Estimates, from a fitted model

# ML-estimated electronic dielectric constant
TaI5 is 6.6
GaP₀.₇₉Sb₀.₂₁ is 10.1
Mn₂TiS₆ is 12.5
Cr₂Cu₀.₁₅Fe₀.₈₅S₄ is 12.1
ReNBr is 8.5
Ti2S2NCl is 8.5
ErCrF₆ is 2.08
Ba3Y2(AsSe4)4 is 6.6
K₃ZnAgF₆ is 2.07
MgNb₂P₄Pb₃S₁₉ is 6.4
Cd₂SiGeTe₃Se₂ is 9.2
tetragonal platinum difluoride (PtF₂) (#136) is 3.63
Fe(PS2)2 is 7.6
K₂ReSe₂S is 4.75
Cu₁.₇Ni₀.₃O is 6.7
SrMg₂As₂ is 7.5
tetragonal AlFe₂AgS₄ (#121) is 6.2
Al₀.₄₀₁₈B₀.₀₀₈₂In₀.₀₃Ga₀.₅₆N is 4.67
Ga0.53Bi0.47P is 16.2
RbDySiS4 is 4.56
Eu₆Cl₇ is 4.74
Er₂Br₅ is 4.39
monoclinic RbInO₂ (#15) is 3.44
YTlTe₂ is 9.1